# Properties predicted by machine learning for known or invented materials

| Formula | Theory | Remark | Electron barrier [eV] |
|---|---|---|---|
| Pm-3m TmAu (111)/F-43m GaSb (110) contact | ML-r²SCAN+rVV10 with HSE06 band edges | this method failed a lab check; 4f levels left out | 0.54 |
| Fm-3m VH2 (111)/P63/mmc BN (0001) contact | ML-r²SCAN+rVV10 with HSE06 band edges | this method failed a lab check | 2.95 |
| C2/m Ni3Sn4 (100)/P21/m HfSe3 (10-1) contact | ML-r²SCAN+rVV10 with HSE06 band edges | this method failed a lab check | 0.68 |
| P63/mmc Mg (10-10)/R-3 ZnTiO3 (0001) contact | ML-r²SCAN+rVV10 with HSE06 band edges | this method failed a lab check | 0.66 |
| Fm-3m CoSi2 (110)/Pm-3m CsBr (100) contact | ML-r²SCAN+rVV10 with HSE06 band edges | this method failed a lab check | 3.13 |
| C2/m NbTe2(20-1) on Fm-3m CaO(100) | ML-r²SCAN+rVV10 with HSE06 band edges | this method failed a lab check | 4.37 |
| P63/mmc Re (10-11)/Pnma CaSnO3 (010) contact | ML-r²SCAN+rVV10 with HSE06 band edges | this method failed a lab check | 0.89 |
| Fm-3m Pd(100) on Pmn21 Ag3PS4(010) | ML-r²SCAN+rVV10 with HSE06 band edges | this method failed a lab check | 1.34 |